Predictions of a model fitted to DFT for known or invented materials

At the ML-r2SCAN+rVV10 level, P63/mmc Mg(0001) on R-3m B(11-20) (remark: this method failed a lab check) shows a work of separation per unit area of 2.21 J m⁻².
According to ML-r2SCAN+rVV10, tetragonal ZnGeP2(110) on cubic GaSb(110) (remark: this method failed a lab check) has a work of separation per unit area of 0.83 J m⁻².
At the ML-r2SCAN+rVV10 level, hexagonal Ti(0001) on body-centered cubic Nb(110) (remark: this method failed a lab check) shows a work of separation per unit area of 4.53 J m⁻².
At the ML-r2SCAN+rVV10 level, cubic Ir(111) on cubic SrTiO3(100) (remark: this method failed a lab check) shows a work of separation per unit area of 1.77 J m⁻².
According to ML-r2SCAN+rVV10, monoclinic Ni3Sn4(100) on cubic MnS(100) (remark: this method failed a lab check) has a work of separation per unit area of 1.55 J m⁻².
At the ML-r2SCAN+rVV10 level, tetragonal TiAl(001) on CrB-type TaB(010), lattice match 2 (remark: this method failed a lab check) shows a work of separation per unit area of 5.60 J m⁻².
At the ML-r2SCAN+rVV10 level, rhombohedral BaSiF6(10-10) on rhombohedral NaN3(01-12) (remark: this method failed a lab check) shows a work of separation per unit area of 0.45 J m⁻².
According to ML-r2SCAN+rVV10, hexagonal Mg(0001) on orthorhombic ZnSiN2(100) (remark: this method failed a lab check) has a work of separation per unit area of 1.84 J m⁻².